Sc5Si3 on Si(111), with segregated Ba by ML-r2SCAN with HSE06 band edges (remark: this method failed a lab check) → electron Schottky barrier 0.22 eV
NiSi on 6H-SiC (0001) by ML-r2SCAN with HSE06 band edges (remark: this method failed a lab check) → electron Schottky barrier 1.21 eV
La3Se4 on 4H-SiC(000-1) by ML-r2SCAN with HSE06 band edges (remark: this method failed a lab check) → electron Schottky barrier 2.32 eV
ScGa on InAlAs2 (001) by ML-r2SCAN with HSE06 band edges (remark: this method failed a lab check) → electron Schottky barrier 0.30 eV